ZnCr<sub>2</sub>O<sub>4</sub> (100)/CuInSe<sub>2</sub> (101) stack | ML-r²SCAN+rVV10 with HSE06 band edges | valence offset (film less substrate) -1.70 eV
Pmna PdP2O6(010) on Pm-3m BaZrO3(100), fit 3 | ML-r²SCAN+rVV10 with HSE06 band edges | valence offset (film less substrate) -1.62 eV
TiO<sub>2</sub> (112) (I4<sub>1</sub>/amd)/Zn<sub>3</sub>Mo<sub>2</sub>O<sub>9</sub> (001) stack | ML-r²SCAN+rVV10 with HSE06 band edges | valence offset (film less substrate) -0.40 eV
SrH<sub>2</sub> (100)/BiInO<sub>3</sub> (010) stack | ML-r²SCAN+rVV10 with HSE06 band edges | valence offset (film less substrate) 0.39 eV
R-3m Bi2Te2Se(0001) on Cmcm YBO3(100) | ML-r²SCAN+rVV10 with HSE06 band edges | valence offset (film less substrate) 1.89 eV
cubic CdS (100)/TaON (111) stack | ML-r²SCAN+rVV10 with HSE06 band edges | valence offset (film less substrate) 1.11 eV
Pn-3m Cu2O(111) on P-3m1 ZrSe2(0001) | ML-r²SCAN+rVV10 with HSE06 band edges | valence offset (film less substrate) -0.13 eV
InGaSb<sub>2</sub> (100) [zincblende (110)]/trigonal SiO<sub>2</sub> (01-11) stack | ML-r²SCAN+rVV10 with HSE06 band edges | valence offset (film less substrate) 4.20 eV
MnTiO<sub>3</sub> (01-12)/SrCaSi (001) stack | ML-r²SCAN+rVV10 with HSE06 band edges | valence offset (film less substrate) -2.42 eV
Ge<sub>3</sub>N<sub>4</sub> (10-10)/Sc<sub>2</sub>O<sub>3</sub> (100) stack | ML-r²SCAN+rVV10 with HSE06 band edges | valence offset (film less substrate) 1.47 eV
LaOBr (001)/GaSb (110) stack | ML-r²SCAN+rVV10 with HSE06 band edges | valence offset (film less substrate) -3.18 eV
AlGa<sub>3</sub>N<sub>4</sub> (010) [wurtzite (11-20)]/MgF<sub>2</sub> (100) stack | ML-r²SCAN+rVV10 with HSE06 band edges | valence offset (film less substrate) 4.27 eV
BaMg<sub>2</sub>P<sub>2</sub> (0001)/Cu<sub>2</sub>GeSe<sub>3</sub> (010) stack | ML-r²SCAN+rVV10 with HSE06 band edges | valence offset (film less substrate) -0.63 eV
B (01-12)/BaO (100) stack | ML-r²SCAN+rVV10 with HSE06 band edges | valence offset (film less substrate) 2.43 eV
Fm-3m BaTe(100) on P4/nmm WO3(001) | ML-r²SCAN+rVV10 with HSE06 band edges | valence offset (film less substrate) 2.25 eV
CuGaTe<sub>2</sub> (110)/GaAs (100) stack | ML-r²SCAN+rVV10 with HSE06 band edges | valence offset (film less substrate) 0.17 eV
MgAl<sub>2</sub>O<sub>4</sub> (110)/InSb (110) stack | ML-r²SCAN+rVV10 with HSE06 band edges | valence offset (film less substrate) -3.83 eV
Zn<sub>2</sub>SnO<sub>4</sub> (101) [spinel (111)]/SrIn<sub>2</sub>O<sub>4</sub> (100) stack | ML-r²SCAN+rVV10 with HSE06 band edges | valence offset (film less substrate) 0.13 eV
InNbO<sub>4</sub> (110)/cubic C (100) stack, coincidence cell 2 | ML-r²SCAN+rVV10 with HSE06 band edges | valence offset (film less substrate) -2.52 eV
P3121 Se(10-10) on P-3m1 MgCl2(0001) | ML-r²SCAN+rVV10 with HSE06 band edges | valence offset (film less substrate) 3.71 eV
AgScO<sub>2</sub> (01-12)/Zn<sub>3</sub>Mo<sub>2</sub>O<sub>9</sub> (001) stack | ML-r²SCAN+rVV10 with HSE06 band edges | valence offset (film less substrate) 0.96 eV
Pm-3m SrTiO3(110) on R-3m Bi2GeTe4(0001) | ML-r²SCAN+rVV10 with HSE06 band edges | valence offset (film less substrate) -1.97 eV
Fm-3m NaF(100) on Fm-3m BaTe(100) | ML-r²SCAN+rVV10 with HSE06 band edges | valence offset (film less substrate) -4.89 eV
Pmn21 Cu2HgSiSe4(010) on F-43m GaAs(110) | ML-r²SCAN+rVV10 with HSE06 band edges | valence offset (film less substrate) -0.45 eV